Approximate values from a learned model (not simulated directly)

1. potassium chloride (110) covered by nickel(111): ML-r2SCAN+rVV10 (remark: this method failed a lab check) W_sep 0.53 J/m²
2. CoAl(110) on Re-ended ReB2(0001) (rhenium diboride structure): ML-r2SCAN+rVV10 (remark: this method failed a lab check) W_sep 4.78 J/m²
3. calcium titanate (001) covered by antimony(0001): ML-r2SCAN+rVV10 (remark: this method failed a lab check) W_sep 0.34 J/m²
4. Y-terminated yttrium diboride (11−21) covered by cobalt(0001): ML-r2SCAN+rVV10 (remark: this method failed a lab check) W_sep 2.87 J/m²
5. diplatinum silicide (112) covered by tantalum(110): ML-r2SCAN+rVV10 (remark: this method failed a lab check) W_sep 4.42 J/m²
6. tin dioxide (110) covered by lithium(110): ML-r2SCAN+rVV10 (remark: this method failed a lab check) W_sep 2.85 J/m²
7. 4H-structured silicon carbide (10−10) covered by calcium(001): ML-r2SCAN+rVV10 (remark: this method failed a lab check) W_sep 2.40 J/m²
8. aluminum fluoride (10−10) covered by lead(001): ML-r2SCAN+rVV10 (remark: this method failed a lab check) W_sep 0.19 J/m²
9. Pt-terminated PtCoO2(0001) covered by indium(101): ML-r2SCAN+rVV10 (remark: this method failed a lab check) W_sep 4.05 J/m²
10. CuAu(101) on Si-ended Mo3Si(110) (A15 structure): ML-r2SCAN+rVV10 (remark: this method failed a lab check) W_sep 2.78 J/m²
11. Sr-terminated strontium hafnate (010) covered by cadmium(0001): ML-r2SCAN+rVV10 (remark: this method failed a lab check) W_sep 0.66 J/m²
12. tin dioxide (100) covered by CuAu(101): ML-r2SCAN+rVV10 (remark: this method failed a lab check) W_sep 1.05 J/m²
13. PdCoO2(01−12) covered by gallium(010): ML-r2SCAN+rVV10 (remark: this method failed a lab check) W_sep 2.01 J/m²
14. Al-terminated aluminum diboride (0001) covered by gold(111): ML-r2SCAN+rVV10 (remark: this method failed a lab check) W_sep 2.54 J/m²
15. PdCoO2(01−12) covered by CuPd(110): ML-r2SCAN+rVV10 (remark: this method failed a lab check) W_sep 2.16 J/m²
16. calcium molybdate (001) covered by nickel(111): ML-r2SCAN+rVV10 (remark: this method failed a lab check) W_sep 0.93 J/m²
17. barium tungstate (101) covered by titanium nitride (001): ML-r2SCAN+rVV10 (remark: this method failed a lab check) W_sep 0.60 J/m²
18. zirconium silicate (101) covered by calcium(111): ML-r2SCAN+rVV10 (remark: this method failed a lab check) W_sep 1.59 J/m²
19. yttrium disilicate (111) covered by niobium(110): ML-r2SCAN+rVV10 (remark: this method failed a lab check) W_sep 1.56 J/m²
20. ruthenium dioxide (100) covered by copper(001): ML-r2SCAN+rVV10 (remark: this method failed a lab check) W_sep 2.05 J/m²
21. hafnium germanate (001) covered by palladium(111): ML-r2SCAN+rVV10 (remark: this method failed a lab check) W_sep 1.07 J/m²
22. In(101) on GeO2(110) (rutile structure): ML-r2SCAN+rVV10 (remark: this method failed a lab check) W_sep 1.02 J/m²
23. molybdenum disilicide (101) covered by platinum(111): ML-r2SCAN+rVV10 (remark: this method failed a lab check) W_sep 4.50 J/m²
24. Mo-terminated molybdenum monocarbide (0001) covered by ruthenium(0001): ML-r2SCAN+rVV10 (remark: this method failed a lab check) W_sep 5.63 J/m²